Machine-learning estimates for possibly hypothetical materials (not simulated directly):

Crystal	Symmetry	Case	Theory	Remark	Result
CaY₃S₄	Pmmm, No. 47	-	ML-r²SCAN	-	E_f -2.31 eV atom⁻¹
Zn₅Re₆O₁₀F₂	P4/mmm, No. 123	(001) surface plane	ML-r²SCAN+U	-	workfunction 5.19 eV
bilayer SrBi₂O₄	-	-	ML-r²SCAN+rVV10	this method failed a lab check	work of separation 0.353 J/m2
α-Ta	-	dilute P solute	ML-r²SCAN	-	heat of solution ΔH_sol from the pure element -0.73 eV